Neural-network predictions for possibly hypothetical materials:

When the (100) surface of PtAlSi (space group P4_2/mmc, #131) is calculated with ML-DFT-r2SCAN, the surface energy is 1.56 J m⁻².
We ran ML-r2SCAN+rVV10 on K6Bi2H3Br9Cl3 (space group P-3m1) and found that its electron effective mass is 1.01 m_e.
We ran ML-r2SCAN+rVV10 on N2H6CuISe (space group P2_1/c, #14) and found that its predicted band gap E_g is 2.21 eV.
When the (111) surface of SrTaF7 (space group P2/m, #10) (from the bulk band edges) is calculated with ML-DFT-r2SCAN, the ionization energy is 9.99 eV.
When the (100) surface of CaSb2 (space group P21/m) is calculated with ML-r2SCAN+rVV10, the surface energy is 0.59 J m⁻².
We ran ML-r2SCAN+rVV10 on the (010) surface of Sr3BiAs (space group P2_1/c, #14) (from the bulk band edges) and found that its ionization energy is 2.90 eV.
When Ru2BeSi (space group Fm-3m, #225) is calculated with ML-DFT-PBEsol, the intrinsic resistivity at 300 K is 8.2 uOhm cm.
When In8GaNi7Ru8 (space group C2) is calculated with ML-DFT-r2SCAN, the shear modulus G is 64 GPa.
We ran ML-DFT-r2SCAN on Ti3SiC2/4H-SiC(0001) and found that its interfacial energy is 0.41 J m⁻².
We ran ML-r2SCAN+rVV10 with HSE06 band edges on Pb(001) on PbO(001) (litharge structure) and found that its electron injection barrier is 0.95 eV.
When ML arsenene/Cr(100) is calculated with ML-r2SCAN+rVV10 with HSE06 band edges (remark: this method failed a lab check), the electron injection barrier is 1.20 eV.
When WSe2(0001) with a PbF4(001) overlayer is calculated with ML-r2SCAN+rVV10 (remark: this method failed a lab check), the W_sep is 0.45 J m⁻².
When YPd4GaAl2 (space group R3m) is calculated with ML-DFT-r2SCAN, the plasma frequency ω_p is 5.59 eV.
When the SmSF(001)/LaOF(001) heterojunction is calculated with ML-r2SCAN+rVV10 with HSE06 band edges (remark: 4f levels left out), the valence band offset ΔE_v (positive if lower in LaOF) is 1.06 eV.
We ran ML-DFT-r2SCAN on Mg3Ga8Fe3Au4 (space group Fmmm) and found that its predicted band gap E_g is 0.00 eV.
When amorphous Hf0.8Y0.2O1.9 on GaN is calculated with ML-r2SCAN with hybrid band edges (remark: a learned potential made the glass; this method failed a lab check), the ΔE_c (barrier for electrons) is 1.81 eV.
When a v(Al) (q = 0) center in V5Al2C3 (space group R-3m, #166) (Al-rich) is calculated with ML-DFT-r2SCAN, the defect formation enthalpy ΔH_f is 2.92 eV.
When Sc4Ta3Mn3Pt8 (space group P2/m) is calculated with ML-DFT-r2SCAN, the formation energy from the elements is -0.85 eV atom⁻¹.
We ran ML-DFT-r2SCAN on GdPO4·H2O (space group P-1, #2) and found that its B_0 is 81 GPa.
We ran ML-DFT-r2SCAN on Ru2Si on ZnS(110) and found that its interfacial energy is 1.39 J m⁻².
We ran ML-r2SCANh on ordered BaMo0.75W0.25N3 (space group P4_3, #78) and found that its static ε_r is 19.4.
We ran ML-DFT-r2SCAN on Cr6RuAl2 (space group P-62m, #189) and found that its plasma frequency ω_p is 1.90 eV.
We ran an ML model of a learned potential on amorphous (SiO2)0.461(Sc2O3)0.212(GeO2)0.327 and found that its ρ is 3.06 g/cm³.
We ran ML-DFT-r2SCAN on amorphous (TiO2)0.737(GeO2)0.211(Ta2O5)0.053 (remark: a learned potential made the glass) and found that its static dielectric constant is 21.2.
We ran ML-r2SCAN+U on SrCaLaSbO6 (space group Pc) and found that its formation energy from the elements is -2.99 eV atom⁻¹.
When NiMnO2 (space group C2/m, #12) is calculated with ML-r2SCAN+U, the predicted band gap E_g is 1.95 eV.
When CaLaGa3Fe3C8O24 (space group P-4, #81) is calculated with ML-r2SCAN+U, the formation energy from the elements is -1.89 eV atom⁻¹.
We ran ML-DFT-r2SCAN on amorphous (La2O3)0.43(B2O3)0.133(ZrO2)0.219(HfO2)0.219 (remark: a learned potential made the glass) and found that its static dielectric constant is 21.6.
When Ta(110) on SiC(11−20) (4H structure) is calculated with ML-r2SCAN+rVV10 (remark: this method failed a lab check), the W_sep is 4.15 J m⁻².
When a V(Ir) (q = 0) center in MgIr2Ge (space group Fm-3m, #225) (Ir-rich) is calculated with ML-DFT-r2SCAN, the defect formation enthalpy ΔH_f is -0.40 eV.
When amorphous Ge9As22Se18S51 is calculated with ML-r2SCAN+D3 (remark: a learned potential made the glass), the predicted E_gap (excl. tail states) is 2.11 eV.
We ran ML-DFT-r2SCAN on the (100) surface of Nb5Ge3B (space group I4/mcm, #140) and found that its WF is 4.07 eV.